Estimated by a model fitted to DFT

compound	functional	remark	work of interfacial separation [J/m2]
AgSbF₆(110) [Ia-3]/AlF₃(10-14) [R-3c] junction	ML-predicted r²SCAN+rVV10	-	0.8
HfO₂(100) [P4₂/nmc]/RbDyS₂(10-14) [R-3m] junction	ML-predicted r²SCAN+rVV10	-	1
Pm-3m LaSn3(100) on R-3m Tl2O(0001)	ML-predicted r²SCAN+rVV10	this method failed a lab check: work of separation	0.8
Pnma TiB(001) on F-43m ScNiBi(110)	ML-predicted r²SCAN+rVV10	this method failed a lab check: work of separation	3.2
P63/mmc Ru(10-10) on P-4m2 InGaSb2(001) [zincblende (100)]	ML-predicted r²SCAN+rVV10	this method failed a lab check: work of separation	2.9
Cu₃NbS₄(100) [P-43m]/CuBSe₂(101) [I-42d] junction	ML-predicted r²SCAN+rVV10	-	0.8
CoSi(100) [P2₁3]/PbSe(111) [Fm-3m] junction	ML-predicted r²SCAN+rVV10	this method failed a lab check: work of separation	1
Ag(111) [Fm-3m]/TaN(10-11) [P-6m2] junction	ML-predicted r²SCAN+rVV10	-	2.9
YAg(100) [Pm-3m]/Sr₂Si(001) [Pnma] junction	ML-predicted r²SCAN+rVV10	this method failed a lab check: work of separation	1.3
CsGeI₃(11-20) [R3m]/LaOCl(001) [P4/nmm] junction	ML-predicted r²SCAN+rVV10	-	0.2
CuGaSe₂(101) [I-42d]/GaAs(110) [F-43m] junction	ML-predicted r²SCAN+rVV10	-	0.6
Fd-3m Si(100) on P63/mmc SrCuAs(10-10)	ML-predicted r²SCAN+rVV10	-	1.5